Surrogate-model predictions

We ran estimated r²SCAN+rVV10 on the tetragonal Hf₂Si (101)/tetragonal TiGa₃ (001) interface and found that its interface separation energy is 3.3 J m-2. We ran estimated r²SCAN+rVV10 on I4/mcm Ta5Si3(101) on P6/mmm SrAg5(11-21) and found that its interface separation energy is 2.7 J m-2. When Fd-3m YIr2(111) on Pm-3m YbIn(100) is calculated with estimated r²SCAN+rVV10, the interface separation energy is 3.1 J m-2. We ran estimated r²SCAN+rVV10 on the B2 ErMg (110)/β-Ta₂N (101̄0) interface and found that its interface separation energy is 3.3 J m-2. When the orthorhombic PtGe (001)/hexagonal Co (101̄1) interface is calculated with estimated r²SCAN+rVV10, the interface separation energy is 3 J m-2. When the tetragonal PbF₄ (001)/δ-UO₃ (100) interface is calculated with estimated r²SCAN+rVV10, the interface separation energy is 0.6 J m-2. We ran estimated r²SCAN+rVV10 on the orthorhombic W₂C (111)/AlB2-type YSi₂ (101̄1) interface and found that its interface separation energy is 3.2 J m-2. When the bcc Ta (110)/tetragonal Cr₅B₃ (101) interface is calculated with estimated r²SCAN+rVV10, the interface separation energy is 5.8 J m-2.